Machine-learning estimates, not calculations

estimated r2SCAN+rVV10 run on Im-3m V(110) on Pa-3 CuS2(110) finished: work of separation = 4.9 J/m²
estimated r2SCAN+rVV10 run on Pnma Co2Si(100) on top of P6_3/m Nb3Se4(10-10) finished: work of separation = 2.4 J/m²
estimated r2SCAN+rVV10 run on P6_3/mmc RhTe(10-11) on top of P-6m2 TaN(10-10) finished: work of separation = 1.2 J/m²
estimated r2SCAN+rVV10 run on P4_132 Ta3Al2C(100) on top of P6_3/mmc Co(10-11) finished: work of separation = 4 J/m²
estimated r2SCAN+rVV10 run on I-42d MgGeAs2(110) on top of I-42d CdSnP2(110) finished: work of separation = 1.5 J/m²
estimated r2SCAN+rVV10 run on P4/mbm RbAlF4(001) on top of Pca2_1 HfO2(100) finished: work of separation = 0.2 J/m²
estimated r2SCAN+rVV10 run on P63/mmc Dy(10-10) on Fm-3m Na2S(111) (remark: this method failed a lab check: work of separation) finished: work of separation = 0.7 J/m²
estimated r2SCAN+rVV10 run on Im-3m Cs(110) on top of Fd-3m LiGa(111) finished: work of separation = 0.4 J/m²
estimated r2SCAN+rVV10 run on R-3m Ge4As2Te7(0001) on Fm-3m SrO(100) finished: work of separation = 0.4 J/m²
estimated r2SCAN+rVV10 run on Fm-3m TaN(100) on top of Fm-3m Xe(100) (remark: this method failed a lab check: work of separation) finished: work of separation = 0.3 J/m²
estimated r2SCAN+rVV10 run on Pbam Y4C5(010) on top of C2/m CoGe(100) finished: work of separation = 3.1 J/m²
estimated r2SCAN+rVV10 run on I-42d MgGeAs2(100) on top of Pnma Mg2SiO4(101) finished: work of separation = 1.6 J/m²
estimated r2SCAN+rVV10 run on P2_12_12_1 BeO2H2(101) on top of R-3m KBiS2(10-14) finished: work of separation = 0.4 J/m²
estimated r2SCAN+rVV10 run on P6_3/mmc Mg(0001) on top of C2/m MgV2O6(10-1) (remark: this method failed a lab check: work of separation) finished: work of separation = 1.9 J/m²
estimated r2SCAN+rVV10 run on Pnma Ru4Si3(001) on Pnma FeB(210) finished: work of separation = 3.7 J/m²
estimated r2SCAN+rVV10 run on Fd-3m LaRu2(110) on top of R-3m Ba3Nb2O8(0001) (remark: this method failed a lab check: work of separation) finished: work of separation = 0.9 J/m²
estimated r2SCAN+rVV10 run on P6_3/mmc AlTi4N3(0001) on top of P4/mbm Nb3B2(110) finished: work of separation = 5.3 J/m²
estimated r2SCAN+rVV10 run on Pm-3n Nb3Ge(110) on top of I4/mmm NbGa3(112) finished: work of separation = 3.6 J/m²
estimated r2SCAN+rVV10 run on I4/mcm TlInSe2(110) on top of Pnma LaGaO3(001) finished: work of separation = 0.7 J/m²
estimated r2SCAN+rVV10 run on interface between CuAu(101) and zinc blende-structured BN(110) (remark: this method failed its lab check) finished: work of separation = 1 J/m²
estimated r2SCAN+rVV10 run on I-42d SiO2(001) on top of Fd-3m MgIn2S4(100) finished: work of separation = 1.4 J/m²
estimated r2SCAN+rVV10 run on I4/mmm Pt2Si(112) on top of P4_2/mnm RuIn3(101) (remark: this method failed a lab check: work of separation) finished: work of separation = 2.7 J/m²
estimated r2SCAN+rVV10 run on I4/mmm In(001) on top of P4/mmm TaRu(110) finished: work of separation = 2.8 J/m²
estimated r2SCAN+rVV10 run on Fd-3m LaPt2(110) on top of Cmc2_1 Bi2GeO5(100) (remark: this method failed a lab check: work of separation) finished: work of separation = 2.3 J/m²
estimated r2SCAN+rVV10 run on P6_3/m Nb3S4(10-10) on top of P4/mbm V3B2(201) finished: work of separation = 2.4 J/m²
estimated r2SCAN+rVV10 run on Pm-3m AuZn(110) on top of I-42d CuInSe2(101) (remark: this method failed a lab check: work of separation) finished: work of separation = 1 J/m²
estimated r2SCAN+rVV10 run on Im-3m W(110) on top of P6_3/mmc Ho(10-10) finished: work of separation = 3.6 J/m²
estimated r2SCAN+rVV10 run on P6_3/mmc TaS2(0001) on top of Fdd2 Sr3P4(010) (remark: this method failed a lab check: work of separation) finished: work of separation = 1 J/m²
estimated r2SCAN+rVV10 run on R-3m RbErO2(10-14) on top of P-6m2 GaSe(0001) finished: work of separation = 0.4 J/m²
estimated r2SCAN+rVV10 run on Fm-3m Cu(111) on top of P4/mbm Hf3Si2(100) finished: work of separation = 3.2 J/m²
estimated r2SCAN+rVV10 run on P6/mmm MgB2(10-10) on P42/nmc HfO2(100) (remark: this method failed a lab check: work of separation) finished: work of separation = 2.3 J/m²
estimated r2SCAN+rVV10 run on interface between Al(001) and CaMoO4(001) (remark: this method failed a lab check: a work of adhesion's change between two substrates) finished: work of separation = 0.9 J/m²